Surrogate-model predictions

According to estimated HSE, the Be–Ta complex (Be_i–Ta_Zn) in zinc-blende ZnSe (F-43m, no. 216) (remark: shallow levels aren't counted) has a transition level ε(2+/+) measured down from the CBM of 1.04 eV.

According to ML-predicted HSE, the W–B complex (W_B–B_N) in hexagonal BN (remark: shallow levels aren't counted) has a transition level ε(3+/2+) measured down from the CBM of 5.22 eV.